# Values estimated by a neural network for possibly hypothetical materials (not calculations)

NbGaO4 [I41/amd] by ML-r²SCAN+rVV10, without spin-orbit coupling, over all directions → m_e* 1.57 m_0
C4H14B5NO11 [P-1], boron diffusing interstitially, ion charge: 2, path: the easiest by ML-r²SCAN on a learned potential's paths → barrier height for migration 0.88 eV
non-crystalline Si28Sc8.8O51.2N12 by ML-HSE06 hybrid DFT (remark: a learned potential made the glass) → predicted E_g (with band tails) 4.56 eV
Sr3YSe4(1 0 0) slab [P4/mmm] by ML-r2SCAN meta-GGA → surface energy γ 0.47 J m⁻²
non-crystalline Si22.1Y18.1O36.5N23.3 by ML-r2SCAN meta-GGA (remark: a learned potential made the glass) → ΔE_form -2.56 eV atom⁻¹
Ba2PdHfO6 [P21/c] by ML-HSE06 hybrid DFT → electronic dielectric constant 5.37
YSi2(10-10) (P6/mmm)/RbLuO2(10-14) (R-3m) interface, coincidence cell 3 by ML-r²SCAN+rVV10 (remark: this method failed a lab check) → ideal work of separation (W_sep) 0.92 J m⁻²
BiAlO3 [R3c], temperature: 300 by ML-r2SCAN meta-GGA → isotope-pure κ_ph at room temperature, averaged over directions (BTE, r2SCAN) 5.0 W/m·K
BaTi0.5Ge0.5O3/CaSnO3 on LaInO3(001) by an ML model of a dielectric-dependent hybrid + spin-orbit coupling (remark: this method failed a lab check) → hole barrier from BaTi0.5Ge0.5O3 into CaSnO3 0.84 eV
Hg2MgSe3(1 0 1) slab [Imm2] by ML-r²SCAN+rVV10 → ionisation energy 5.92 eV
non-crystalline Se-S-Sb (29 at.% S and 14 at.% Sb, balance Se) by ML-r²SCAN with HSE06's shift (remark: a learned potential made the glass; this method failed a lab check) → predicted E_g (Tauc) 1.44 eV
strontium lutetium oxide(1 3 0) slab [Cmcm] by ML-r2SCAN meta-GGA → ionisation energy 4.24 eV
Zr2Zn2In [Cmmm] by ML-r2SCAN meta-GGA → room-temperature resistivity 37.5 uOhm cm
FeB4 deposited on CdS(10-10) by ML-r2SCAN meta-GGA → interfacial energy γ 1.85 J m⁻²
Y5N3(10-11) slab [P63/mmc] by ML-r2SCAN meta-GGA → surface energy γ 1.30 J m⁻²
Ca7Sn(BO3)6(0 1 -1) slab [P-1] by ML-r2SCAN meta-GGA → ionisation energy 5.51 eV